These calculated values have been blurred a little, so none is exact

The 1NN complex of a vacancy on the Ga sublattice with a single Fe atom replacing Ga in hexagonal GaN was studied in approximate HSE06, where its thermodynamic -2/-3 level above the valence band equals 2.08 eV.

Ta substituting for Hf and Y at a site normally held by Zr side by side in HfZrO4 (Pc) (an ordered alloy) was studied in approximate HSE06 (remark: some electrons of Ta_Hf–Y_Zr(-3) may be the host's own; some electrons of Ta_Hf–Y_Zr(-4) may be the host's own), where its transition level above valence band (-3/-4) equals 5.56 eV.

The V_O defect and the Si vacancy on neighbouring sites in zircon, ZrSiO4 was studied in approximate HSE06 (remark: v_O–v_Si can rearrange into a lower defect; v_Si can rearrange into a lower defect), where its fixed-charge binding energy (q = -2) equals 5.86 eV.

A complex of titanium on the zirconium site and an O_i interstitial in monoclinic ZrO2 was studied in approximate HSE06, where its binding energy of the complex formed via Ti_Zr(0) + O_i(-2) → Ti_Zr–O_i(-2) equals 0.38 eV.

Within approximate r2SCAN, interstitial Ag carrying total charge 0 in C (diamond-cubic, unpaired electrons: 3) (remark: If the spin changes on the way, to 1 unpaired electrons, the barrier in r2SCAN could be as low as 4.51 eV; If the spin changes on the way, to 1 unpaired electrons, the barrier in HSE06 could be as low as 4.36 eV) is found to have a migration enthalpy (in all three dimensions) of 6.38 eV.

Within approximate HSE06, one Ti atom in place of a host Ga atom as a nearest neighbour of a single H interstitial in β-Ga2O3 (remark: at or just beyond a band edge in HSE06) is found to have a position of the +1/-1 level above the VBM of 4.79 eV.

A complex of boron replacing an aluminum atom and magnesium in place of one aluminum atom in wurtzite AlN was studied in approximate HSE06, where its energy lowering upon pairing, B_Al(+1) + Mg_Al(0) → B_Al–Mg_Al(+1) equals 0.9 eV.

Al occupying one La site as a nearest neighbour of the Y-on-La substitution in hexagonal La2O3 (P-3m1) was studied in approximate HSE06 (remark: a level of Y_La(-1) may be missing), where its complex binding energy with E_F at the conduction band's bottom equals -0.49 eV.

Carbon at an oxygen site paired with a phosphorus atom occupying a silicon site in alpha-quartz SiO2 (P3221) was studied in approximate HSE06 (remark: C_O–P_Si(-1) is lower with its parts further apart; C_O–P_Si(-3) has rearranged away from the named sites; the host may rearrange around C_O–P_Si(-3); C_O–P_Si(-3) may not be converged; at or just beyond a band edge in HSE06), where its transition level for -1/-3 relative to the VBM equals 8.36 eV.

An O_C substitution paired with an O atom occupying a C site in 3C-SiC was studied in approximate HSE06, where its stabilization energy of the pair in O_C(+1) + O_C(+1) → O_C–O_C(+2) equals 0.98 eV.

Within approximate HSE06, the Zn vacancy beside substitutional Cu on the Zn sublattice in wurtzite ZnO (P63mc) is found to have a binding energy for Cu_Zn(0) + v_Zn(-2) → Cu_Zn–v_Zn(-2) of 0.4 eV.

The Sn_Ge-V_Ge pair [-4] in GeO2 (P42/mnm) (rutile) was studied in approximate HSE06, where its migration barrier (along [0 0 1]) equals 3.09 eV.

Within approximate HSE06, the N_S-P_S pair in bulk 2H-MoS2 (remark: N_S–P_S(-2) has its parts in two layers) is found to have an energy of the 0/-2 transition above the valence band top of 0.15 eV.

Substitutional Sc on the Hf site immediately neighbouring the Ti-on-Hf substitution in o-HfO2 (Pca21) was studied in approximate HSE06, where its E(-1/-2) − E_VBM equals 4.49 eV.

The La monovacancy next to substitutional Si on the Al site in rhombohedral LaAlO3 was studied in approximate HSE06, where its binding energy of the complex formed via Si_Al(+1) + v_La(-2) → Si_Al–v_La(-1) equals 0.58 eV.

Within approximate HSE06, the nearest-neighbour pair of the Ga_Al substitutional defect and Ga substituting for Al in α-Al2O3 is found to have a binding energy with pair and constituents neutral of 0.74 eV.

Na_Be with a neighbouring V_Be with charge -3 in BeO (wurtzite) was studied in approximate r2SCAN (remark: The guest and the vacancy have formal charges of one sign, so they may repel, and be kept together only by the definition), where its kinetic barrier to long-range diffusion (within the (0 0 1) plane) equals 2.31 eV.

A complex of the Ti-on-Si substitution and Mg at a site normally held by Si at nearest-neighbour separation in β-Si3N4 was studied in approximate HSE06 (remark: the host may rearrange around Mg_Si–Ti_Si(+1)), where its binding energy (positive if they attract) (Mg_Si(0) + Ti_Si(0) + h⁺ → Mg_Si–Ti_Si(+1)) equals 0.84 eV.

Within approximate HSE06, Se occupying one Si site in the first coordination shell of substitutional Pt on the Si site in diamond cubic Si (Fd-3m) is found to have a reaction energy gain for Pt_Si(-1) + Se_Si(+1) → Pt_Si–Se_Si(0) of 1.13 eV.

The 1NN complex of a vacant Al site with the V_As defect in zinc-blende AlAs was studied in approximate HSE06, where its +1/0 ionization level above the VBM equals 0.31 eV.

Within approximate HSE06, the nearest-neighbour configuration of the V_P defect and substitutional O on the P site in zinc-blende GaP (remark: the host may rearrange around O_P–v_P(+2); O_P–v_P can rearrange into a lower defect; v_P can rearrange into a lower defect) is found to have a Fermi-level-dependent binding energy at the valence band's top of -0.01 eV.

Al on B's site next to C on B's site in h-BN (P63/mmc) was studied in approximate HSE06, where its E_B (neutral) equals -0.42 eV.

A single B vacancy and As on the B sublattice side by side in cubic BAs (F-43m) was studied in approximate HSE06, where its position of the 0/-1 level above the VBM equals 0.85 eV.

Within approximate HSE06, a complex of boron at a silicon site and a silicon atom occupying a hafnium site in hafnon, HfSiO4 is found to have a binding energy (positive if they attract) (B_Si(-1) + Si_Hf(-1) → B_Si–Si_Hf(-2)) of 0.39 eV.

The +3 state of the interstitial La atom in zinc-blende CdTe was studied in approximate r2SCAN (remark: The lowest form's or the saddle's largest moves, in the smaller cell and then in HSE06, add up to over 0.8 Å, so HSE06's value is less sure), where its migration enthalpy (in all three dimensions) equals 0.9 eV.

Within approximate HSE06, an Al atom occupying a Ga site next to a F atom at an interstitial site in InGaZnO4 (P2/m) (an ordered alloy) (remark: Al_Ga–F_i can rearrange into a lower defect; F_i can rearrange into a lower defect) is found to have a binding energy for all-neutral constituents of 0.21 eV.

A complex of the S-on-Ge substitution and one S atom in place of a host Ge atom at nearest-neighbour separation in diamond-cubic Ge (Fd-3m) was studied in approximate HSE06, where its binding energy (positive if they attract) (Fermi level at the conduction band's bottom) equals 1.4 eV.

B migration by the interstitial mechanism in ZnSe (F-43m) (zinc-blende, charge +3) was studied in approximate HSE06, where its long-range migration barrier (in all three dimensions) equals 1.14 eV.

Within approximate HSE06, Co atom at an interstitial site in the +1 charge state in SiGe, ordered as zinc blende (the real alloy is random) (unpaired electrons: 2) is found to have a rate-limiting migration barrier (in all three dimensions) of 0.95 eV.

Within approximate HSE06, interstitial W diffusion in InP (F-43m) (zinc-blende, charge +1, unpaired electrons: 1) (remark: The search reached its limit of time before it had tried every likely hop, so a lower path is likelier than usual; If the spin changes on the way, to 3 unpaired electrons, the barrier in r2SCAN could be as low as 0.95 eV; If the spin changes on the way, to 3 unpaired electrons, the barrier in HSE06 could be as low as 0.78 eV) is found to have a hopping barrier for long-range diffusion (in all three dimensions) of 1.02 eV.

One Si atom in place of a host Sb atom as a nearest neighbour of the H interstitial in zinc-blende GaSb (F-43m) was studied in approximate HSE06, where its fixed-charge binding energy (q = 0) equals 0.57 eV.